Machine-learning estimates, not calculations

Q: What does ML-r2SCAN+rVV10 give for a Ru(0001) coating on NaTaO₃(001) (orthorhombic perovskite type) (remark: this method failed a lab check: a work of adhesion's change between two substrates)?
A: The ideal work of separation (W_sep) is 1.26 J m⁻².

Q: What does ML-r2SCAN+rVV10 give for Pnma PdGe(101) on P6/mmm CoSn(10-10)?
A: The separation work is 2.65 J m⁻².

Q: What does ML-r2SCAN+rVV10 give for the Al(111)/BaSnO₃(110) interface (remark: this method failed a lab check: work of separation)?
A: The separation work is 2.27 J m⁻².

Task: estimate the ML-r2SCAN+rVV10 result for the ZnSnAs₂(110)/GaSb(110) interface.
Answer: separation work 1.46 J m⁻²

Q: What does ML-r2SCAN+rVV10 give for the TiSe(101̄0)/TiSi₂(001) [Cmcm] interface?
A: The separation work is 1.83 J m⁻².

Q: What does ML-r2SCAN+rVV10 give for P63/mcm Ti5Si3(0001) on Pmn21 Cu2MgSiS4(010) (remark: this method failed a lab check: work of separation)?
A: The separation work is 1.9 J m⁻².

Task: estimate the ML-r2SCAN+rVV10 result for the TaMoN(001)/AgInTe₂(110) interface (remark: this method failed a lab check: work of separation).
Answer: separation work 0.95 J m⁻²

Task: estimate the ML-r2SCAN+rVV10 result for I4/mmm ZrH2(112) on Pm-3m TiRe(100).
Answer: separation work 3.81 J m⁻²

Task: estimate the ML-r2SCAN+rVV10 result for the K(100)/NaCl(100) interface (remark: this method failed a lab check: work of separation).
Answer: separation work 0.16 J m⁻²

Task: estimate the ML-r2SCAN+rVV10 result for Fm-3m Pb(110) on Fm-3m Co(110).
Answer: separation work 2.59 J m⁻²

Task: estimate the ML-r2SCAN+rVV10 result for the Fe₃Al(110)/Ba₂CaWO₆(110) interface (remark: this method failed a lab check: work of separation).
Answer: separation work 1.6 J m⁻²

Task: estimate the ML-r2SCAN+rVV10 result for the NbRu(110)/RuGa₂(010) interface (remark: this method failed a lab check: work of separation).
Answer: separation work 4.1 J m⁻²

Task: estimate the ML-r2SCAN+rVV10 result for the Na(100)/Mo₃B₂(201) interface.
Answer: separation work 1.41 J m⁻²

Q: What does ML-r2SCAN+rVV10 give for the LuIr₂(111)/AlSb(111)B interface (remark: this method failed a lab check: work of separation)?
A: The separation work is 2.51 J m⁻².

Task: estimate the ML-r2SCAN+rVV10 result for the Nb₃B₄(101)/Sb(011̄5) interface.
Answer: separation work 2.36 J m⁻²

Task: estimate the ML-r2SCAN+rVV10 result for the Ti₈C₅(0001)/LaPb₃(111) interface.
Answer: separation work 2.77 J m⁻²

Q: What does ML-r2SCAN+rVV10 give for a Mg(0001) coating on Ti-terminated Ti₂SnC(0001) (211 MAX type) (remark: this method has passed no lab check, and failed one on pairs that react)?
A: The ideal work of separation (W_sep) is 2.56 J m⁻².

Task: estimate the ML-r2SCAN+rVV10 result for Cmcm LaRh(001) on Pbcn FeAl3Si2(001).
Answer: separation work 3.23 J m⁻²

Q: What does ML-r2SCAN+rVV10 give for Ir(001) on Nb-ended NbB2(0001) (aluminium diboride structure) (remark: this method has passed no lab check, and failed one on pairs that react)?
A: The ideal work of separation (W_sep) is 7.17 J m⁻².

Q: What does ML-r2SCAN+rVV10 give for the AlB2-type YSi₂(101̄1)/Ti₂O(101̄0) interface?
A: The separation work is 3.31 J m⁻².

Task: estimate the ML-r2SCAN+rVV10 result for the HoTl(100)/Cu₃Au(100) interface.
Answer: separation work 3.2 J m⁻²

Task: estimate the ML-r2SCAN+rVV10 result for the Pd₂Ge(112̄1)/CuInTe₂(110) interface (remark: this method failed a lab check: work of separation).
Answer: separation work 1.21 J m⁻²

Task: estimate the ML-r2SCAN+rVV10 result for the PtIn₂(110)/Ta₅B₆(010) interface.
Answer: separation work 3.01 J m⁻²

Task: estimate the ML-r2SCAN+rVV10 result for the SrHCl(001)/MgSb₂O₆(001) interface.
Answer: separation work 0.62 J m⁻²

Q: What does ML-r2SCAN+rVV10 give for the PtSn(101̄0)/Zr₃Al₃C₅(0001) interface?
A: The separation work is 2.12 J m⁻².

Q: What does ML-r2SCAN+rVV10 give for P63/mmc La(0001) on Cmcm VB(111)?
A: The separation work is 2.95 J m⁻².

Task: estimate the ML-r2SCAN+rVV10 result for the Ir(100)/W₂C(111) interface.
Answer: separation work 5.56 J m⁻²

Task: estimate the ML-r2SCAN+rVV10 result for the RbCl(100)/RuGe(100) interface.
Answer: separation work 0.75 J m⁻²

Task: estimate the ML-r2SCAN+rVV10 result for the Pt₂Si₃(0001)/tetragonal MoO₂(101) interface.
Answer: separation work 2.41 J m⁻²

Q: What does ML-r2SCAN+rVV10 give for a Pb(111) coating on Na₂O(110) (antifluorite type) (remark: this method failed a lab check: a work of adhesion's change between two substrates)?
A: The ideal work of separation (W_sep) is 0.82 J m⁻².

Q: What does ML-r2SCAN+rVV10 give for the SrSb₂O₆(101̄1)/CaSb₂O₆(101̄1) interface?
A: The separation work is 2.31 J m⁻².

Task: estimate the ML-r2SCAN+rVV10 result for the Nb₃Ge(100)/SrSn₂As₂(0001) interface.
Answer: separation work 2.1 J m⁻²